crystal & theory & equilibrium interface separation deq [Å] \\
\hline
Ir(111) on LiNbO3(11−20) (lithium niobate structure) & ML-r²SCAN+rVV10 & 1.87 \\
film of Na(110) on Sr-ended SrMoO3(001) (cubic perovskite type) & ML-r²SCAN+rVV10 & 2.84 \\
film of V(110) on B-ended Ta2B(001) (CuAl2 type) & ML-r²SCAN+rVV10 & 1.40 \\
film of Au(111) on WO3(010) (monoclinic tungsten trioxide type) & ML-r²SCAN+rVV10 & 2.14 \\
film of Fe(110) on CaMoO4(112) (scheelite type) & ML-r²SCAN+rVV10 & 1.15 \\
film of Ga(010) on YB2(10−11) (aluminium diboride type) & ML-r²SCAN+rVV10 & 1.89 \\
film of Ta(110) on V-ended SrVO3(001) (cubic perovskite type) & ML-r²SCAN+rVV10 & 1.59 \\
film of Os(0001) on IrO2(101) (rutile type) & ML-r²SCAN+rVV10 & 1.71 \\